Compound, Method, Remark, Formation energy relative to the pure elements [eV per atom]
amorphous Si44C45N11 at 2.448 g/cm³, ML-r2SCAN+rVV10, a learned potential made the glass, 0.12
amorphous Ge52Te27Ag21, ML-r2SCAN+rVV10, a learned potential made the glass, 0.13
"amorphous germanium-tellurium-sulfur (39 at.% Ge, 29 at.% Te and 32 at.% S)", ML-r2SCAN+rVV10, a learned potential made the glass, -0.09
a-Ta₁₉Si₁₁.₂O₆₉.₈, ML-r2SCAN+rVV10, a learned potential made the glass, -3.00
cobalt-aluminum amorphous alloy (84 at.% Co and 16 at.% Al), ML-DFT-r2SCAN, a learned potential made the glass, -0.01
a-Si₂₁P₅.₈Zn₄.₅La₃.₁O₆₅.₆, ML-r2SCAN+rVV10, a learned potential made the glass, -2.81
a-Si₂₃.₆Ba₈.₁Al₅.₂O₆₃.₁, ML-r2SCAN+rVV10, a learned potential made the glass, -3.13
a-Ta₁₆.₆Zr₁₁.₂Zn₄.₂O₆₈.₁, ML-r2SCAN+rVV10, a learned potential made the glass, -3.13
a-Si₁₄.₅Hf₁₃.₄Zr₈.₄O₄₅.₉N₁₇.₈, ML-r2SCAN+rVV10, a learned potential made the glass, -2.79
a-Ti₂₂.₃Si₅.₄La₃Ge₃O₆₆.₂, ML-r2SCAN+rVV10, a learned potential made the glass, -3.15
amorphous Zr oxynitride with 37% N, ML-r2SCAN+rVV10, a learned potential made the glass, -2.87
a-Hf₂₈.₇Si₄.₇O₆₆.₇, ML-r2SCAN+rVV10, a learned potential made the glass, -3.62
a-Si₁₇.₉Al₁₂.₂Ca₈O₆₂, ML-r2SCAN+rVV10, a learned potential made the glass, -3.16
amorphous Ti29Si33Zr26W12, ML-DFT-r2SCAN, a learned potential made the glass, -0.43
"amorphous zirconium-hydrogen (63 at.% Zr and 37 at.% H, 2.023 g/cc)", ML-r2SCAN+rVV10, a learned potential made the glass, -0.33
a-Zn₂₄Si₁₇.₄O₅₈.₇, ML-r2SCAN+rVV10, a learned potential made the glass, -2.29
amorphous B47Ti38W15 oxide, ML-r2SCAN+rVV10, a learned potential made the glass, -2.72
"amorphous germanium-antimony-tellurium (3 at.% Ge, 16 at.% Sb and 81 at.% Te)", ML-r2SCAN+rVV10, a learned potential made the glass, 0.07
amorphous H78Mo18Al4 oxide, ML-r2SCAN+rVV10, a learned potential made the glass, -1.85
amorphous Ag13Se87, ML-r2SCAN+rVV10, a learned potential made the glass, 0.09
amorphous Zn69In17Si14 oxide, ML-r2SCAN+rVV10, a learned potential made the glass, -1.86
"cobalt-nickel-tantalum amorphous alloy (38 at.% Co, 35 at.% Ni and 27 at.% Ta)", ML-DFT-r2SCAN, a learned potential made the glass, -0.03
a-SiN₀.₉₂₃ (2.332 g/cc), ML-r2SCAN+rVV10, a learned potential made the glass, -0.73
amorphous AlZrOx (Al:Zr = 98:2), ML-r2SCAN+rVV10, a learned potential made the glass, -3.23